Crystal & Symmetry & Theory & Result \\
\hline
SrMg2Te3 & Fm-3m & ML-DD-r²SCANH with spin-orbit coupling & predicted E_gap 2.2 eV \\
Os(0001) on Si2N2O(010) (sinoite structure) & - & ML-r²SCAN+rVV10 with HSE06 band edges & electron injection barrier 4.3 eV \\